Estimated by a model fitted to DFT

estimated HSE06 run on α-quartz SiO2, interstitial Cu next to interstitial Si finished: reaction energy gain for Cu_i(+1) + Si_i(-1) → Cu_i–Si_i(0) = 2.81 eV
ML-estimated HSE06 run on wurtzite GaN, S at a N site next to a Ta_Ga substitution finished: binding energy (positive if they attract) (S_N(+1) + Ta_Ga(0) → S_N–Ta_Ga(+1)) = 0.35 eV
surrogate HSE06 run on zinc-blende GaP, F_P-Ga_i pair finished: binding energy of the complex formed via F_P(-2) + Ga_i(+1) → F_P–Ga_i(-1) = 2.75 eV
estimated HSE06 run on polar orthorhombic HfO2, substitutional Fe on the Hf sublattice paired with La substituting for Hf finished: pair binding energy at total charge 0 = 0.55 eV
ML-predicted HSE06 run on diamond cubic Si (Fd-3m), Cl on Si's site next to interstitial Cr finished: energy gain upon Cl_Si(0) + Cr_i(0) → Cl_Si–Cr_i(0) = 1.61 eV
ML-HSE06 run on CuAu-type InGaAs2, nearest-neighbor pair of substitutional F on the As sublattice and C at a Ga site, an ordered alloy finished: complex binding energy for total charge +2 = 0.75 eV
estimated HSE06 run on monoclinic ZrO2 (P21/c), Re_Zr substitutional defect paired with the K_i defect at nearest-neighbour distance finished: complex binding energy with E_F at mid-gap = -0.15 eV
ML-estimated HSE run on 4H-CSi, defect pair of vanadium on the Si site and K in an interstitial position finished: binding energy (positive if they attract) (Fermi level at the conduction band's bottom) = 0.96 eV
ML-predicted HSE06 run on ZB GaAs, As substituting for Ga next to a Ta_Ga substitution finished: pair binding energy at total charge +3 = -0.46 eV
surrogate HSE06 run on wurtzite ZnO, nearest-neighbor pair of substitutional titanium on the zinc sublattice and substitutional antimony on the zinc sublattice finished: charge-conserving binding energy for Sb_Zn(+1) + Ti_Zn(+1) + e⁻ → Sb_Zn–Ti_Zn(+1) = 0.02 eV
ML-predicted HSE06 run on SiGe, ordered as zinc blende (the real alloy is random), 1NN complex of substitutional P on the Ge site with one Sc atom in place of a host Ge atom finished: binding energy of the complex formed via P_Ge(+1) + Sc_Ge(-1) → P_Ge–Sc_Ge(0) = 0.46 eV
ML-estimated HSE06 run on α-Al2O3, Fe_Al-Si_Al pair finished: Fermi-level-dependent binding energy at mid-gap = 0.43 eV
ML-predicted HSE06 run on Si2N2O (Cmc21), Cl in place of one O atom paired with Ga on the O site finished: stabilization energy of the pair in Cl_O(+1) + Ga_O(-1) → Cl_O–Ga_O(0) = 1.09 eV
ML-HSE06 run on monoclinic Ga2O3, Zr on Ga's site next to interstitial C finished: binding energy when E_F lies at the conduction band's bottom = 0.25 eV
ML-HSE06 run on cubic BN, Ge_B-Ni_i pair finished: binding energy (attraction positive) for Ge_B(-1) + Ni_i(0) → Ge_B–Ni_i(-1) = 2.54 eV
estimated HSE06 run on MgO (Fm-3m), Ge at a site normally held by Mg paired with Fe at an interstitial site at nearest-neighbour distance finished: binding energy of the pair in charge state +2 = 0.28 eV
ML-HSE06 run on HfZrO4 (Pc), B occupying one Hf site in the first coordination shell of Ti on the Hf sublattice, an ordered alloy finished: stabilization energy of the pair in B_Hf(-1) + Ti_Hf(-2) → B_Hf–Ti_Hf(-3) = 0.13 eV
ML-predicted HSE06 run on zinc-blende AlAs (F-43m), La on Al's site next to a vacancy of As finished: binding energy (positive if they attract) (La_Al(0) + v_As(+1) → La_Al–v_As(+1)) = 1.25 eV
surrogate HSE06 run on InGaZnO4 (P2/m), Cr atom at an interstitial site beside substitutional Mg on the Zn sublattice, an ordered alloy finished: binding energy (positive if they attract) (Fermi level at the valence band's top) = -0.11 eV
ML-estimated HSE06 run on rutile GeO2 (P42/mnm), P at a site normally held by O with C occupying one O site as its nearest neighbour finished: binding energy of the pair in charge state +5 = 2.7 eV
estimated HSE06 run on bulk 2H-WSe2, extra Li atom between lattice sites immediately neighbouring a single Mg atom replacing W finished: energy released by the reaction Mg_W(-2) + Li_i(+1) → Mg_W–Li_i(-1) = 1.01 eV
ML-estimated HSE06 run on bulk 2H-MoS2, Mn_Mo substitutional defect as a nearest neighbour of substitutional Ta on the Mo site finished: binding energy (positive if they attract) (Mn_Mo(0) + Ta_Mo(-1) → Mn_Mo–Ta_Mo(-1)) = -0.05 eV
ML-estimated HSE06 run on wurtzite AlN, nearest-neighbour pair of the Y_Al substitutional defect and Mn at a site normally held by Al finished: binding energy of the complex formed via Mn_Al(-1) + Y_Al(0) → Mn_Al–Y_Al(-1) = 0.06 eV
estimated HSE06 run on zircon-type HfSiO4, Na_Hf-Sn_Hf pair finished: binding energy (positive if they attract) (Na_Hf(-1) + Sn_Hf(0) → Na_Hf–Sn_Hf(-1)) = 0.19 eV
surrogate HSE06 run on cubic In2O3, substitutional As on the In site and interstitial F side by side finished: fixed-charge binding energy (q = +2) = 0.33 eV
estimated HSE06 run on ZrSiO4 (I41/amd), indium on the silicon site next to sulfur substituting for oxygen finished: binding energy associated with In_Si(-1) + S_O(+2) → In_Si–S_O(+1) = 1.53 eV
ML-HSE06 run on diamond-cubic Ge (Fd-3m), single O atom replacing Ge paired with interstitial F at nearest-neighbour distance finished: association energy for O_Ge(+2) + F_i(-1) → O_Ge–F_i(+1) = 1.82 eV
ML-HSE06 run on rutile SnO2, Cu atom at an interstitial site beside a C_i interstitial finished: binding energy of the complex formed via C_i(+2) + Cu_i(+1) → C_i–Cu_i(+3) = -0.05 eV
surrogate HSE06 run on A-type La2O3, nearest-neighbor pair of a Ti_La substitution and F in place of one O atom finished: binding energy (positive if they attract) (F_O(+1) + Ti_La(+1) → F_O–Ti_La(+2)) = 0.2 eV
ML-estimated HSE06 run on CaF2 (Fm-3m), H at an interstitial site in the first coordination shell of the Zr_Ca substitutional defect finished: stabilization energy of the pair in Zr_Ca(0) + H_i(-1) → Zr_Ca–H_i(-1) = 0.5 eV
estimated HSE06 run on rutile TiO2, In in place of one Ti atom beside Cu replacing a Ti atom finished: binding energy of the -2 complex = 0.09 eV
estimated HSE06 run on cubic diamond (C), Na replacing a C atom paired with a Na atom at an interstitial site finished: binding energy of the neutral pair = 6.71 eV